All results below come from a machine-learned surrogate that estimates what the named method would give; none is a calculation or measurement. Some random noise has been added.

When germanium with Se substituting for Ge sitting right next to a single Zr interstitial is treated with surrogate HSE06, the association energy (energy released on pairing, with all species neutral) is 1.7 eV.
The surrogate HSE06 data give the pair binding energy (energy of the isolated neutral defects minus that of the neutral pair) for the centre in crystalline InGaZnO4, with Ga and Zn ordered in rows resulting from the capture of one Co atom in an interstitial position by a vacant In site as about 7.6 eV.
Property: association energy (energy released on pairing, with all species neutral); system: a single Sb atom replacing As with the Fe interstitial as its nearest neighbour in In0.5Ga0.5As, with In and Ga in alternate (001) planes (the real alloy is mostly random); surrogate HSE06 value: 0.56 eV.
The surrogate r2SCAN prediction for the interfacial segregation energy (energy at the preferred interface site, taking the semiconductor interior as zero) of S at an interstitial site at the interface of Ge(001) with an overlayer of Hf5Si3 (remark: an idealized interface) is -2.4 eV.
Question: For Al-ended 211 MAX-type V2AlC(0001) covered first with a sheet density of 6.1e14 S atoms per cm² and then with Sn(100) (remark: this method has passed no lab check, and failed one on pairs that react), what is the interfacial work of separation in surrogate r2SCAN+rVV10? Answer: 0.5 J/m².
For the pair dissociation energy (energy needed to split the neutral pair into isolated neutral defects) for a defect pair in WSe2 (P63/mmc) with N occupying one Se site next to H occupying one Se site, the surrogate HSE06 value is about 0.2 eV.
If you need the pair dissociation energy (energy needed to split the neutral pair into isolated neutral defects) for the 1NN complex of the As-on-Cu substitution with S occupying one O site in Cu2O, surrogate HSE06 gives 0.7 eV.
The bulk-to-interface transfer energy (dopant energy at the best interface site minus that in the semiconductor) obtained with surrogate r2SCAN for the F_i defect at the junction of RhGa and Si(111) (remark: an idealized interface) is -1.0 eV.
Entry for Au at a site normally held by B in the first coordination shell of one Br atom in place of a host N atom in BN (P63/mmc): surrogate HSE06 defect binding energy (pair and separate parts all uncharged, positive means bound) = 7.5 eV.
The predicted pair binding energy (neutral charge states, negative if unbound) for interstitial Zr and a substitutional Cu atom on neighbouring sites in Ge (Fd-3m), using surrogate HSE06, is 2.46 eV.
Checked the surrogate r2SCAN best-site segregation energy (interface minus semiconductor interior) for substitutional Zn sitting between the W film and the SiGe(110) surface (remark: an idealized interface) and got -0.81 eV.
When the nearest-neighbour configuration of Cd at a site normally held by Si and an interstitial vanadium atom in silicon (remark: all defects neutral) is treated with surrogate HSE06, the binding energy is 2.1 eV.
With the surrogate HSE06 functional, the pair binding energy (energy of the isolated neutral defects minus that of the neutral pair) for a complex of one Ni atom in an interstitial position and substitutional Ga on the La site at nearest-neighbour separation in La2O3 (P-3m1) works out to about 1.4 eV.
Using surrogate HSE06, we find that the binding energy (neutral pair relative to its separate neutral parts, positive if bound) for a defect pair in silicon with an interstitial Cu atom next to Mn on the Si sublattice is 2.3 eV.
The surrogate HSE06 neutral complex binding energy for Sb at a site normally held by As in the first coordination shell of interstitial Ni in BAs is 0.4 eV.
